Estimates, from a fitted model

Columns: ML-estimated bulk modulus [gigapascals]; ML-estimated linear coefficient of thermal expansion [ppm/°C]; ML-estimated atomic volume Ω [Å³]; ML-estimated H_V [GPa]
Ho5 Zr3 is 52 9.7 28.2 1.17
Br6 C1 Li2 is 11.1 41.3 27.2 0.65
Rb3BiO4 is 33.8 25.1 21.3 1.62
La2 Rh1 Y3 is 46.6 11.7 30.3 1.67
Cr2 Li1 O8 Rb3 is 27.5 32.1 17.24 1.97
Mg0.72Fe0.28O is 159 11.1 9.63 7.8
Ho0.1Tb0.9 is 39.6 10.7 31.6 0.61
beryllium diphosphide (BeP2) is 85 5.7 16.01 10.6
CaNi3Ti4O12 is 206 10.2 10.07 11.1
Mo3P0.86Te6.14 is 50 10.1 24.7 3.58
Ba0.8Sr0.2RuO3 is 143 13.4 13.37 9.2
Al1 Br4 C1 Cu1 O1 is 10.1 23.3 28.1 1.46
germanium carbide (GeC) is 198 3.4 11.92 24.4
Gd0.2Mn3.8 is 121 16.8 13.25 6.3
Ir0.15Os0.85 is 396 5.1 13.97 5.8
B2 Ba3 O6 (P-1, No. 2) is 62 14.6 15.75 3.82